Machine-learning estimates, not calculations

Compound  Space group  Case  Theory  Result
cubic Sc₂O₃  #206  P(Sc)–Hf(Sc)  ML-DFT-HSE06  pairing energy ((Hf(Sc)-P(Sc))³⁺ from Hf(Sc)⁺ + P(Sc)²⁺, positive means attraction) -0.07 eV
4H-SiC  -  Nᵢ–Fᵢ  ML-estimated DFT-HSE06  pairing energy (E_F = E_v + E_g/2, positive means attraction) 1.2 eV
ordered Hf₀.₅Zr₀.₅O₂  #7  Liᵢ–La(Zr), an ordered alloy  surrogate DFT-HSE06  pairing energy (Fermi level at the host's own trapped hole's level, positive means attraction) -0.05 eV
monoclinic HfO₂  -  Ta(Hf)–P(O)  ML-predicted DFT-HSE06  pairing energy (Fermi level at the host's own trapped hole's level, positive means attraction) -1.36 eV
tetragonal TiSrO₃  #140  Coᵢ–Hf(Sr)  ML-DFT-HSE06  pairing energy ((Hf(Sr)-Coᵢ)⁴⁺ from Hf(Sr)²⁺ + Coᵢ²⁺, positive means attraction) 0.15 eV
C  Fd-3m  vanadium (V, which isn't a vacancy) on C's site next to interstitial Mn  ML-DFT-HSE06  pairing energy ((vanadium(C)-Mnᵢ)⁻ from vanadium(C)⁻ + Mnᵢ⁰, positive means attraction) 2.35 eV
InGaZnO4  P2/m  N on O's site next to interstitial Zn, an ordered alloy  estimated DFT-HSE06  pairing energy (neutral defects, positive means attraction) 2.32 eV
monoclinic ZrO₂  #14  Fe(Zr)–Al(Zr)  ML-estimated DFT-HSE06  pairing energy (neutral defects, positive means attraction) 0.59 eV
alpha-SnO  P4/nmm  N on O's site next to Y on Sn's site  estimated DFT-HSE06  pairing energy ((N(O)-Y(Sn))⁰ from N(O)⁻ + Y(Sn)⁺, positive means attraction) 0.33 eV
zinc-blende Si₀.₅Ge₀.₅  -  S(Si)–La(Si), an ordered alloy  surrogate DFT-HSE06  pairing energy ((La(Si)-S(Si))⁰ from La(Si)⁻ + S(Si)⁺, positive means attraction) 0.64 eV
GaP  -  Zn(Ga)–Al(Ga)  ML-estimated DFT-HSE06  pairing energy ((Al(Ga)-Zn(Ga))⁻ from Al(Ga)⁰ + Zn(Ga)⁻, positive means attraction) 0.01 eV
alpha-Al2O3  R-3c  Na on Al's site next to Zr on Al's site  estimated DFT-HSE06  pairing energy (n-type limit, E_F = E_c, positive means attraction) -0.44 eV
β-Ga2O3  C2/m  Mo on Ga's site next to Sn on Ga's site  estimated DFT-HSE06  pairing energy ((Mo(Ga)-Sn(Ga))²⁺ from Mo(Ga)⁺ + Sn(Ga)⁺, positive means attraction) -0.37 eV
AlN  -  Zn(Al)–Sn(Al)  estimated DFT-HSE06  pairing energy ((Sn(Al)-Zn(Al))⁺ from Sn(Al)⁺ + Zn(Al)⁰, positive means attraction) 0.1 eV
beta-Si₃N₄  -  Liᵢ–Ti(Si)  estimated DFT-HSE06  pairing energy (E_F = E_v + E_g/2, positive means attraction) 0.29 eV
AlAs  -  complex formed by a vanadium interstitial and an arsenic monovacancy  ML-estimated DFT-HSE06  pairing energy ((V(As)-vanadiumᵢ)⁻ from V(As)⁻ + vanadiumᵢ⁰, positive means attraction) 1.75 eV